Estimates for ideal, clean interfaces

At the ML-r2SCAN+rVV10 level, spinel MgIn$_2$S$_4$(100) on top of tetragonal Sr$_2$ZnN$_2$(001) shows an ideal work of separation (W$_{sep}$) of 0.75 J/m^2.

At the ML-r2SCAN+rVV10 level, cubic MgAu(111) on top of body-centered tetragonal In(001) shows an ideal work of separation (W$_{sep}$) of 1.59 J/m^2.

At the ML-r2SCAN+rVV10 level, tetragonal BaNb$_7$O$_9$(001) on top of tetragonal AgIn$_5$Se$_8$(001) (remark: this method failed a lab check: work of separation) shows an ideal work of separation (W$_{sep}$) of 0.9 J/m^2.

At the ML-r2SCAN+rVV10 level, hexagonal MoSe$_2$(0001) on top of rhombohedral BaTiO$_3$(11$\bar{2}$0) shows an ideal work of separation (W$_{sep}$) of 0.35 J/m^2.

According to ML-r2SCAN+rVV10, L12 HfIr$_3$(111) on top of hexagonal SrPd$_5$(0001) has an ideal work of separation (W$_{sep}$) of 4.37 J/m^2.

At the ML-r2SCAN+rVV10 level, C2/m TaTe2(20-1) on Pm-3m YZn(110) shows an ideal work of separation (W$_{sep}$) of 1.42 J/m^2.

At the ML-r2SCAN+rVV10 level, cubic TiIr$_3$(110) on top of hexagonal NbB$_2$(0001) shows an ideal work of separation (W$_{sep}$) of 6.32 J/m^2.

According to ML-r2SCAN+rVV10, CuAu(101) in contact with B-terminated aluminium diboride-structured ScB$_2$(0001) (remark: this method has passed no lab check, and failed one on pairs that react) has a separation work of 3.4 J/m^2.

According to ML-r2SCAN+rVV10, cubic CoGa(110) on top of bcc W(111) has an ideal work of separation (W$_{sep}$) of 4.08 J/m^2.

At the ML-r2SCAN+rVV10 level, hexagonal MnBi(10$\bar{1}$0) on top of cubic ZnS(110) (remark: this method failed a lab check: work of separation) shows an ideal work of separation (W$_{sep}$) of 0.34 J/m^2.

At the ML-r2SCAN+rVV10 level, F-43m BeTe(110) on R-3m B(11-20) shows an ideal work of separation (W$_{sep}$) of 1.2 J/m^2.

According to ML-r2SCAN+rVV10, hexagonal GaN(11$\bar{2}$0) on top of monoclinic La$_2$Si$_2$O$_7$(011) has an ideal work of separation (W$_{sep}$) of 1.23 J/m^2.

At the ML-r2SCAN+rVV10 level, Fm-3m ScB12(110) on C2/c BiVO4(010) (remark: this method failed a lab check: work of separation) shows an ideal work of separation (W$_{sep}$) of 2.25 J/m^2.

At the ML-r2SCAN+rVV10 level, I41/amd Mo2N(001) on Fm-3m CrN(100) (remark: this method failed a lab check: work of separation) shows an ideal work of separation (W$_{sep}$) of 4.18 J/m^2.

At the ML-r2SCAN+rVV10 level, tetragonal Cr$_5$B$_3$(101) on top of antifluorite Ir$_2$P(110) shows an ideal work of separation (W$_{sep}$) of 4.56 J/m^2.

At the ML-r2SCAN+rVV10 level, hcp Os(10$\bar{1}$0) on top of rhombohedral RbPrSe$_2$(10$\bar{1}$4) (remark: this method failed a lab check: work of separation) shows an ideal work of separation (W$_{sep}$) of 1.73 J/m^2.